Estimates for ideal, clean interfaces

P63/mmc Ti2AlC (0001)/P63/mmc nickel arsenide (10-11) | ML-r2SCAN+rVV10 | work of separation: 4.5 J/m²
P4/mmm titanium aluminide (101)/Im-3m iron (110) | ML-r2SCAN+rVV10 | work of separation: 4.5 J/m²
Fd-3m bismuth ruthenate (110)/Pca21 hafnium oxide (110) | ML-r2SCAN+rVV10 (remark: this method failed a lab check: work of separation) | work of separation: 3 J/m²
P63/mmc Nb4AlC3 (0001)/P63/mmc terbium (0001) | ML-r2SCAN+rVV10 | work of separation: 3.2 J/m²
P-3m1 MgO2H2 (0001)/F-43m beryllium telluride (111)A | ML-r2SCAN+rVV10 | work of separation: 0.3 J/m²
caesium chloride-structured ruthenium monosilicide (110) covered by cobalt aluminide (110) | ML-r2SCAN+rVV10 (remark: this method has passed no lab check, and failed one on pairs that react) | work of separation: 4.2 J/m²
I-42d copper gallium telluride (110)/R-3m KYS2 (10-14) | ML-r2SCAN+rVV10 | work of separation: 0.5 J/m²
I41/amd dimolybdenum nitride (001)/Im-3m niobium (100) | ML-r2SCAN+rVV10 | work of separation: 3.9 J/m²
P63/mmc Pr(0001) on P-3m1 Pd3P2S8(0001) | ML-r2SCAN+rVV10 (remark: this method failed a lab check: work of separation) | work of separation: 2.1 J/m²
β-NaFeO2-structured lithium gallate (010) covered by strontium (001) | ML-r2SCAN+rVV10 (remark: this method failed a lab check: a work of adhesion's change between two substrates) | work of separation: 1.6 J/m²
R32 Ni3Se2(10-11) on Pa-3 PdAs2(100) | ML-r2SCAN+rVV10 | work of separation: 1.6 J/m²
Fm-3m holmium arsenide (100)/Im-3m iron (110) | ML-r2SCAN+rVV10 | work of separation: 2.2 J/m²
Fm-3m Mg2Ge(110) on Immm CsS(011) | ML-r2SCAN+rVV10 | work of separation: 0.4 J/m²
Fm-3m sodium iodide (100)/Fm-3m sodium bromide (100) | ML-r2SCAN+rVV10 | work of separation: 0.2 J/m²
Pm-3m TiIr3 (111)/Pnnm OsAs2 (010) | ML-r2SCAN+rVV10 (remark: this method failed a lab check: work of separation) | work of separation: 3.3 J/m²
P63/mmc PtSb (10-11)/I4/mmm tungsten disilicide (001) | ML-r2SCAN+rVV10 | work of separation: 2.9 J/m²
I4/mmm NbGa3 (001)/P6/mmm hafnium diboride (0001) | ML-r2SCAN+rVV10 | work of separation: 4.6 J/m²
Fm-3m lithium bromide (100)/F-43m ScNiSb (100) | ML-r2SCAN+rVV10 | work of separation: 0.6 J/m²
P4/mmm titanium aluminide (001)/F-43m boron nitride (111)B | ML-r2SCAN+rVV10 (remark: this method failed a lab check: work of separation) | work of separation: 4.4 J/m²
P6/mmm ZrB2(10-11) on Immm V3B4(001) | ML-r2SCAN+rVV10 | work of separation: 4.4 J/m²
Fe2P-structured palladium silicide (0001) covered by vanadium (110) | ML-r2SCAN+rVV10 (remark: this method has passed no lab check, and failed one on pairs that react) | work of separation: 4 J/m²
P4/mmm CoPt(100) on Fm-3m NaCl(110) | ML-r2SCAN+rVV10 (remark: this method failed a lab check: work of separation) | work of separation: 0.9 J/m²
P63/mmc Lu(10-10) on I4/mmm Gd2BiO2(101) | ML-r2SCAN+rVV10 | work of separation: 2.5 J/m²
P63/mmc Co(10-10) on Pnma SrGd2O4(100) | ML-r2SCAN+rVV10 (remark: this method failed a lab check: work of separation) | work of separation: 1.2 J/m²